Estimates for ideal, clean interfaces

Calculations on Fm-3m DyH2(110) on P42/mnm V8N(100) with surrogate r2SCAN+rVV10 yield a W_sep of 2.46 J/m^2.
Calculations on Pm-3m YB6(110) on Pm-3m YbPd(110) with surrogate r2SCAN+rVV10 yield a W_sep of 2.57 J/m^2.
Calculations on hexagonal V₂GaC (0001) on top of tetragonal barium calcium tungstate (110) with surrogate r2SCAN+rVV10 (remark: this method failed a lab check: work of separation) yield a W_sep of 2.39 J/m^2.
With surrogate r2SCAN+rVV10, we obtain for orthorhombic potassium sulfate (100) on top of hexagonal gallium nitride (112̄0) a W_sep of 0.59 J/m^2.
Calculations on R-3m PtCoO2(0001) on Pm-3m ScAl3(100) with surrogate r2SCAN+rVV10 yield a W_sep of 6.44 J/m^2.
Calculations on titanium disilicide (010) [Fddd] on top of orthorhombic Pd₃S (001) with surrogate r2SCAN+rVV10 yield a W_sep of 3.16 J/m^2.
Calculations on monoclinic Pt₅Se₄ (001) on top of orthorhombic SRO (100) with surrogate r2SCAN+rVV10 yield a W_sep of 1.38 J/m^2.
Calculations on C2/m Ni3Sn4(001) on I41/amd WB(112) with surrogate r2SCAN+rVV10 yield a W_sep of 2.73 J/m^2.
Calculations on hexagonal boron nitride (0001) on top of rhombohedral potassium nitrate (112̄0) with surrogate r2SCAN+rVV10 yield a W_sep of 0.29 J/m^2.
With surrogate r2SCAN+rVV10, we obtain for orthorhombic chromium tetraboride (001) on top of cubic Pd₃Sn (111) a W_sep of 3.13 J/m^2.
With surrogate r2SCAN+rVV10, we obtain for cubic potassium iodide (100) on top of rhombohedral calcium cyanamide (011̄2) a W_sep of 0.26 J/m^2.
Calculations on cubic LiGa (100) on top of tetragonal CuAu (001) with surrogate r2SCAN+rVV10 yield a W_sep of 2.58 J/m^2.
Calculations on monoclinic yttrium niobate (010) on top of cubic silicon (110) with surrogate r2SCAN+rVV10 yield a W_sep of 1.03 J/m^2.
With surrogate r2SCAN+rVV10, we obtain for cubic TiRu (100) on top of cubic zinc telluride (100) (remark: this method failed a lab check: work of separation) a W_sep of 2.08 J/m^2.
Calculations on a film of CuAu (101) on Re-ended rhenium diboride (0001) with surrogate r2SCAN+rVV10 (remark: this method has passed no lab check, and failed one on pairs that react) yield a W_sep of 3.74 J/m^2.
With surrogate r2SCAN+rVV10, we obtain for tungsten (110) [Im3̄m] on top of trigonal silicon ditelluride (011̄1) a W_sep of 3.18 J/m^2.
Calculations on cubic sodium (110) on top of monoclinic zinc pyrovanadate (110) with surrogate r2SCAN+rVV10 (remark: this method failed a lab check: work of separation) yield a W_sep of 1.22 J/m^2.
With surrogate r2SCAN+rVV10, we obtain for cubic gold (111) on top of monoclinic tantalum diarsenide (101̄) a W_sep of 1.43 J/m^2.
With surrogate r2SCAN+rVV10, we obtain for cubic aluminum (110) on top of orthorhombic silver sulfate (011) (remark: this method failed a lab check: work of separation) a W_sep of 1.81 J/m^2.
With surrogate r2SCAN+rVV10, we obtain for cubic cesium lead fluoride (100) on top of tetragonal zirconia (001) a W_sep of 0.71 J/m^2.
Calculations on hexagonal Ta₃AlC₂ (0001) on top of hexagonal Ti₂GaN (0001) with surrogate r2SCAN+rVV10 yield a W_sep of 6.18 J/m^2.
Calculations on cubic barium fluoride (110) on top of cubic lithium chloride (100) with surrogate r2SCAN+rVV10 yield a W_sep of 0.52 J/m^2.
Calculations on rhombohedral KSmS₂ (101̄1) on top of tetragonal tin dioxide (100) with surrogate r2SCAN+rVV10 yield a W_sep of 0.66 J/m^2.
With surrogate r2SCAN+rVV10, we obtain for rhombohedral LaCuO₃ (112̄0) on top of orthorhombic BaSiN₂ (010) (remark: this method failed a lab check: work of separation) a W_sep of 1.26 J/m^2.